{"formula": "Ag2CaMgSb2", "sg": "P-3m1, No. 164", "xc": "ML-r²SCAN+rVV10", "estimated band gap [eV]": 0.00}
{"formula": "amorphous Si71La22Sc7 oxynitride with 39% N", "xc": "ML-r2SCAN", "remark": "a learned potential made the glass", "formation energy [eV/atom]": -2.38}